Estimates, from a fitted model

# ML-estimated volume per atom [Å³]; ML-estimated bulk modulus [GPa]; ML-estimated thermal conductivity λ [W/mK]
RbSb2SeO3F5 | 17.21, 21.7, 1.07
aluminum platinum molybdenum carbide Al<sub>1.92</sub>Pt<sub>0.08</sub>Mo<sub>3</sub>C | 13.35, 223, 6.5
InSiAg3 | 18.22, 83, 31.3
zirconium gallium carbide Zr<sub>10</sub>Ga<sub>6</sub>C | 19.23, 115, 5.2
Sr<sub>8</sub>Zr<sub>4</sub>I<sub>9</sub>N<sub>7</sub> | 25.7, 41.5, 1.72
RbV<sub>2</sub>I<sub>3</sub>O<sub>13</sub> | 15.58, 31.9, 1.10
MgCo2P2 | 12.73, 126, 22.7
Rb<sub>2</sub>MnI<sub>6</sub>O<sub>18</sub> | 16.03, 28.6, 1.03
Cs<sub>3</sub>VH<sub>2</sub>Si<sub>2</sub>O<sub>10</sub> | 16.34, 31.5, 1.23
GdV4Li3O12 | 12.09, 83, 2.18
Li<sub>2</sub>CoGeO<sub>5</sub> | 10.36, 84, 4.47
potassium lanthanum copper oxide KLaCuO<sub>3</sub> | 15.23, 90, 2.73
Os<sub>2</sub>O<sub>2</sub>F<sub>9</sub> | 14.12, 15.2, 1.66
rubidium copper selenide RbCu<sub>3</sub>Se<sub>2</sub> (space group P-3m1, #164) | 21.3, 34.7, 0.74
YLi<sub>2</sub>CrTa<sub>3</sub> intermetallic | 18.57, 96, 8.6
B2BaCRh2 | 13.82, 147, 20.3